Within ML-r2SCAN+rVV10 with HSE06 band edges, Ce(111)/Sr-terminated SrHfO3(101) is found to have a barrier height Φ_Bn of 1.32 eV.